Learned estimates of DFT results for materials that may not exist (not first-principles results).

We ran ML-r²SCAN with hybrid band edges on amorphous Ge$_{2}$Y$_{2}$O$_{7}$ on top of 1L WSe$_{2}$ (remark: a learned potential made the glass; this method failed a lab check) and found that its electron barrier is 1.1 eV.

When amorphous Al52Si40Sr8 oxide is calculated with ML-DFT (r2SCAN) (remark: a learned potential made the glass), the formation energy is -3.1 eV/atom.